Estimates, from a fitted model

For each compound: ML-estimated band gap energy [eV]; ML-estimated total thermal conductivity [W/m·K]; ML-estimated formation enthalpy [eV atom⁻¹]; ML-estimated melting point [K]
TlBiS₁.₈₅Se₀.₁₅ (R3̄m, No. 166), 0.58 0.60 -0.37 960
K2SrGeTe4, 1.49 0.79 -1.02 1100
Ni₀.₈Pd₀.₂C₂S₂N₂, 2.31 4.79 0.15 690
Tl₂In₀.₉₅Ir₀.₀₅GaSe₄, 1.52 0.465 -0.58 1000
Tl₂Al₂SeS₃, 2.54 0.75 -0.97 1100
BaHgSn0.05Ge0.95Se4 (Ama2), 2.43 0.53 -0.94 1100
barium magnesium calcium nitride BaMg₁.₉₆Ca₀.₀₄N₂, 2.36 3.52 -0.86 1600
Cl₂Ge, 4.09 1.57 -0.91 420
cadmium zinc telluride Cd₀.₉₈Zn₀.₀₂Te, 1.51 3.74 -0.51 1300
cesium ruthenium bromide Cs₂RuBr₆, 1.46 0.56 -1.23 780
cesium zinc telluride Cs₂Zn₃Te₄, 2.71 0.76 -0.86 1200
RbZn4Al5O12, 4.52 4.55 -2.76 1800
Ga₂Mg₆S₁₁Sn, 3.02 1.73 -1.32 1400
K3SmBr6 (R-3), 4.85 0.77 -2.10 950
Li₂In₂Ge₀.₅Si₀.₅S₆, 3.46 2.03 -0.97 1200
cerium indium lead oxide CeInPbO₅, 2.43 2.57 -2.34 1600